# Estimates from a network trained on simulations for possibly hypothetical materials

With ML-r2SCAN+rVV10 and r2SCAN, we obtain for BaGe₂As₂ [P4₂mc] a maximum squared thickness-shear coupling factor of 0.1 %.
With ML-r2SCAN+rVV10 and r2SCAN, we obtain for ordered Ba₀.₂₅Ca₁.₇₅InGaSe₅ [I4mm] a maximum squared thickness-shear coupling factor of 0.8 %.
Calculations on Mn₂W₃O₈ [P6₃mc] with ML-r2SCAN+U and HSE06 yield a maximum squared thickness-shear coupling factor of 1.1 %.
Calculations on SbNiO₃ [R3] with ML-r2SCAN+U and HSE06 yield a maximum squared thickness-shear coupling factor of 3.8 %.
With ML-r2SCAN+rVV10 and r2SCAN, we obtain for Y₂O₂(SO₄) [P2₁2₁2] a maximum squared thickness-shear coupling factor of 1.3 %.
With ML-PBEsol+U, we obtain for AsRuTeO₆ [P4₂nm] a maximum squared thickness-shear coupling factor of 0.8 %.
With ML-r2SCAN, we obtain for CuSc₃Te₂Se₂ [P4̄m2] a maximum squared thickness-shear coupling factor of 0.5 %.
With ML-r2SCAN+rVV10 and r2SCAN, we obtain for AgInSeO [Cc] a maximum squared thickness-shear coupling factor of 10.3 %.
With ML-r2SCAN, we obtain for Ga₄SnO₇ [Pmn2₁] a maximum squared thickness-shear coupling factor of 7.8 %.
Calculations on MgBeGe₂P₄ [I4̄] with ML-r2SCAN yield a maximum squared thickness-shear coupling factor of 0.0 %.
Calculations on ordered Sr₀.₅Ca₁.₅Ge [Pmc2₁] with ML-r2SCAN yield a maximum squared thickness-shear coupling factor of 1.5 %.
Calculations on Tl₃In₂Pd₆S₁₂ [Aem2] with ML-r2SCAN yield a maximum squared thickness-shear coupling factor of 1.4 %.
Calculations on Ta₄CrO₁₂ [P1] with ML-r2SCAN+U and HSE06 yield a maximum squared thickness-shear coupling factor of 8.3 %.
Calculations on Sr₂ZnNP [Cmc2₁] with ML-r2SCAN+rVV10 and r2SCAN yield a maximum squared thickness-shear coupling factor of 5.1 %.
Calculations on BaMn₃V₃IO₁₄ [P1] with ML-r2SCAN+U and HSE06 yield a maximum squared thickness-shear coupling factor of 2.6 %.
Calculations on Th₃N₄ [I4̄3d] with ML-r2SCAN+rVV10 and r2SCAN yield a maximum squared thickness-shear coupling factor of 5.3 %.
Calculations on In₂SiAg₂Te₂S₃ [Cm] with ML-r2SCAN+rVV10 and r2SCAN yield a maximum squared thickness-shear coupling factor of 4.9 %.
With ML-r2SCAN, we obtain for YAgO₂ [P4̄2₁m] a maximum squared thickness-shear coupling factor of 0.2 %.
Calculations on Ba2CaSi2O7 [P-421m] with ML-PBEsol+U yield a maximum squared thickness-shear coupling factor of 0.3 %.
Calculations on ordered CdSe₀.₇₅Te₀.₂₅ [R3m] with ML-r2SCAN yield a maximum squared thickness-shear coupling factor of 1.2 %.
With ML-r2SCAN+rVV10 and r2SCAN, we obtain for Hg₃Te₂Se [Cc] a maximum squared thickness-shear coupling factor of 0.7 %.
With ML-r2SCAN, we obtain for BaBi2O4 [I41] a maximum squared thickness-shear coupling factor of 5.2 %.
Calculations on Nb12Al3GaO36 [C2] with ML-r2SCAN yield a maximum squared thickness-shear coupling factor of 4.2 %.
Calculations on BeS [F4̄3m] with ML-r2SCAN yield a maximum squared thickness-shear coupling factor of 0.9 %.
Calculations on Mg2HgCdSe4 [I-42m] with ML-r2SCAN+rVV10 and r2SCAN yield a maximum squared thickness-shear coupling factor of 3.6 %.
Calculations on InCrSbO₆ [P4₂nm] with ML-r2SCAN+U and HSE06 yield a maximum squared thickness-shear coupling factor of 1.8 %.
With ML-r2SCAN, we obtain for Li7NbTe6 [R3] a maximum squared thickness-shear coupling factor of 4.3 %.
Calculations on CuAl₃P₂Se₂ [P4̄m2] with ML-r2SCAN yield a maximum squared thickness-shear coupling factor of 0.1 %.
With ML-r2SCAN, we obtain for Cd4Se3O [P-43m] a maximum squared thickness-shear coupling factor of 5.5 %.
With ML-r2SCAN+rVV10 and r2SCAN, we obtain for Al5Sb3Se3 [Pmm2] a maximum squared thickness-shear coupling factor of 1.6 %.
With ML-r2SCAN, we obtain for Na₁₆BeNb₂O₁₄ [R3] a maximum squared thickness-shear coupling factor of 2.5 %.
Calculations on ordered BeHg₀.₅Cd₀.₅Se₂ [I4̄2m] with ML-r2SCAN+rVV10 and r2SCAN yield a maximum squared thickness-shear coupling factor of 1.0 %.